Estimated by a model fitted to DFT

Formula & Theory & Remark & Result \\
\hline
Fm-3m K2Se(111) on Fm-3m HgF2(111) & surrogate r2SCAN+rVV10 & - & work of separation (WoS) 0.7 J/m^2 \\
orthorhombic ZrSi(010) deposited on cubic Mo3Ga(100) & surrogate r2SCAN+rVV10 & - & work of separation (WoS) 3.41 J/m^2 \\
hexagonal NbB2(10-11) deposited on CuAu-I-type MnPt(001) & surrogate r2SCAN+rVV10 & - & work of separation (WoS) 3.77 J/m^2 \\
Al(111) bonded to Si-ended W5Si3(110) & surrogate r2SCAN+rVV10 & this method has passed no lab check, and failed one on pairs that react & interfacial cleavage energy 2.13 J/m^2 \\
orthorhombic BaPd(010) deposited on cubic Pd3Sn(100) & surrogate r2SCAN+rVV10 & - & work of separation (WoS) 2.01 J/m^2 \\
cubic CoO(100) deposited on loellingite FeAs2(101) & surrogate r2SCAN+rVV10 & - & work of separation (WoS) 1.1 J/m^2 \\
orthorhombic Sr2Nb2O7(010) deposited on cubic Cu3TaSe4(110) & surrogate r2SCAN+rVV10 & - & work of separation (WoS) 0.69 J/m^2 \\
bct In(101) deposited on C11b TaNi2(112) & surrogate r2SCAN+rVV10 & - & work of separation (WoS) 2.91 J/m^2 \\
P6/mmm HfB2(0001) on P-3m1 ZrTe2(0001) & surrogate r2SCAN+rVV10 & - & work of separation (WoS) 1.97 J/m^2 \\
cubic YIr2(100) deposited on body-centered cubic K(111) & surrogate r2SCAN+rVV10 & - & work of separation (WoS) 1.43 J/m^2 \\
cubic BaF2(111) deposited on tetragonal BaCu2O2(100) & surrogate r2SCAN+rVV10 & - & work of separation (WoS) 0.56 J/m^2 \\
cubic Ta3Al2C(100) deposited on TiSi2(001) (Cmcm) & surrogate r2SCAN+rVV10 & - & work of separation (WoS) 3.6 J/m^2 \\
P6/mmm BaAg5(10-10) on Pm-3m HfRu(100) & surrogate r2SCAN+rVV10 & - & work of separation (WoS) 2.87 J/m^2 \\
tetragonal Mo2B(001) deposited on trigonal Ag2F(01-11) & surrogate r2SCAN+rVV10 & - & work of separation (WoS) 2.99 J/m^2 \\
CrB-type TaB(001) deposited on tetragonal HgI2(001) & surrogate r2SCAN+rVV10 & this method failed a lab check: work of separation & work of separation (WoS) 1.49 J/m^2 \\
Pm-3m RuAl(110) on P4/mcc NbTe4(111) & surrogate r2SCAN+rVV10 & - & work of separation (WoS) 2.03 J/m^2 \\